Estimates for ideal, clean interfaces

Crystal, Method, Remark, W_sep [J m-2]
F-43m LiZnP(110)/Cmcm Sr2Ta2O7(010) stack, surrogate r²SCAN+rVV10, -, 1
P21212 Pd7Se4(010) on I4/mmm Ba2HfS4(110), surrogate r²SCAN+rVV10, this method failed a lab check: work of separation, 1.2
P3121 BaZnO2(10-10) on P63/mmc InSe(0001), surrogate r²SCAN+rVV10, -, 0.4
Fm-3m La(100)/Fm-3m CaF2(110) stack, surrogate r²SCAN+rVV10, this method failed a lab check: work of separation, 0.9
I4/mmm Sr3Ti2O7(001) on P4/nmm LaOBr(001), surrogate r²SCAN+rVV10, -, 0.3
Im-3m Fe(110)/R-3m MoB2(10-14) stack, surrogate r²SCAN+rVV10, -, 4.1
P6_3/mmc Be(10-10)/P2_1/c CaTiSiO5(100) stack, surrogate r²SCAN+rVV10, this method failed a lab check: work of separation, 1.3
P6/mmm FeSn(10-10)/R-3m Bi(0001) stack, surrogate r²SCAN+rVV10, -, 0.9
Fm-3m Ir2P(110)/Fm-3m Ni(110) stack, surrogate r²SCAN+rVV10, -, 3.8
P6/mmm VB2(10-12) on Fm-3m YSe(100), surrogate r²SCAN+rVV10, -, 2.3
Zr-ended SrZrO3(010) (orthorhombic perovskite structure)–CuZn(110) interface, surrogate r²SCAN+rVV10, this method failed a lab check: a work of adhesion's change between two substrates, 1
Cmcm Zr3AlN(001)/I-42m Ag2BaGeS4(110) stack, surrogate r²SCAN+rVV10, this method failed a lab check: work of separation, 2.2